Neural-network predictions for materials that may not exist (not calculations).

compound & method & interfacial energy σ [J m⁻²] \\
\hline
Ni$_2$P/GaSb(110) contact & ML-DFT (r2SCAN) & 0.74 \\
CoSn2 on AlP(110) & ML-DFT (r2SCAN) & 0.96 \\
VB2 on Ga2AsP(001) & ML-DFT (r2SCAN) & 1.74 \\
ZrPt$_3$/CdSe(10-10) contact & ML-DFT (r2SCAN) & 1.06 \\
LaSn$_3$/F-terminated diamond(110) contact & ML-DFT (r2SCAN) & -4.62 \\
ScGa/InP(110) contact & ML-DFT (r2SCAN) & -0.76 \\
V$_3$Si/β-Ga$_2$O$_3$(100) contact & ML-DFT (r2SCAN) & -0.08 \\
Pt$_3$Si/H-terminated diamond(111) contact & ML-DFT (r2SCAN) & 0.28 \\
Ti3Cu4 on AlN(000-1) & ML-DFT (r2SCAN) & 1.82 \\
WC/In$_2$AsP(001) contact & ML-DFT (r2SCAN) & 2.22 \\
ZrSi on ZnO(000-1) & ML-DFT (r2SCAN) & -2.31 \\
Hf$_2$Mo$_3$/F-terminated diamond(111) contact & ML-DFT (r2SCAN) & -3.70 \\